Machine-learning estimates, not calculations

| Formula | Functional | Remark | Work of separation W_sep [J/m2] |
|---|---|---|---|
| Pm-3m LaMg(110) on R3m NiS(02-21) | estimated r²SCAN+rVV10 | - | 3.02 |
| Fm-3m Cu(111) on P21/c Ag2SiS3(001) | estimated r²SCAN+rVV10 | this method failed a lab check: work of separation | 1.16 |
| Pm-3n V3Si(100) on P4/nmm SrHBr(001) | estimated r²SCAN+rVV10 | this method failed a lab check: work of separation | 0.51 |
| Mo(100) [Im-3m]/ZnS(10-10) [P63mc] [4H polytype] junction | estimated r²SCAN+rVV10 | this method failed a lab check: work of separation | 2.21 |
| LiGa(110) [Fd-3m]/HfW2(110) [Fd-3m] junction | estimated r²SCAN+rVV10 | - | 3.17 |
| NbIr3(111) [Pm-3m]/Pt(100) [Fm-3m] junction | estimated r²SCAN+rVV10 | - | 5.06 |
| CuAu3(111) [Pm-3m]/MgB9N(0001) [R-3m] junction | estimated r²SCAN+rVV10 | this method failed a lab check: work of separation | 2.54 |
| I4/mmm NbGa3(101) on I4/mmm Pr2O2Te(101) | estimated r²SCAN+rVV10 | this method failed a lab check: work of separation | 1.11 |